# Neural-network predictions for materials that may not exist (not first-principles results)

We ran ML-DFT-r2SCAN on Re3Ir on top of Al2O3 (remark: a learned potential made the glass) and found that its unrelaxed work of separation is 1.96 J/m².
We ran ML-DFT-r2SCAN on Ti3Mg on top of HfSiO4 (remark: a learned potential made the glass) and found that its unrelaxed work of separation is 2.06 J/m².
When crystalline AuMo on amorphous ZrO2 with 7 O/nm² between them is calculated with ML-DFT-r2SCAN (remark: a learned potential made the glass), the unrelaxed work of separation is 2.76 J/m².
When Ga3Nb on amorphous ZrO2 is calculated with ML-DFT-r2SCAN (remark: a learned potential made the glass), the unrelaxed work of separation is 0.92 J/m².
We ran ML-DFT-r2SCAN on crystalline MoWC2 on top of Al2O3 (remark: a learned potential made the glass) and found that its unrelaxed work of separation is 0.96 J/m².
We ran ML-DFT-r2SCAN on Re3Pb on amorphous HfSiO4 (remark: a learned potential made the glass) and found that its unrelaxed work of separation is 0.17 J/m².
When PbTc on top of Al2O3 is calculated with ML-DFT-r2SCAN (remark: a learned potential made the glass), the unrelaxed work of separation is 0.25 J/m².
We ran ML-DFT-r2SCAN on Ir3Lu on top of HfO2 (remark: a learned potential made the glass) and found that its unrelaxed work of separation is 3.26 J/m².
When Y3Sr on top of SiO2 is calculated with ML-DFT-r2SCAN (remark: a learned potential made the glass), the unrelaxed work of separation is 3.30 J/m².
When NiMo on top of HfO2 is calculated with ML-DFT-r2SCAN (remark: a learned potential made the glass), the unrelaxed work of separation is 2.37 J/m².
We ran ML-DFT-r2SCAN on Ca3Pt on top of HfSiO4, with 4.5 interfacial O atoms per nm² (remark: a learned potential made the glass) and found that its unrelaxed work of separation is 2.30 J/m².
We ran ML-DFT-r2SCAN on largely disordered Ba3Al on top of Al2O3, with 4.5 interfacial O atoms per nm² (remark: a learned potential made the glass) and found that its unrelaxed work of separation is 2.48 J/m².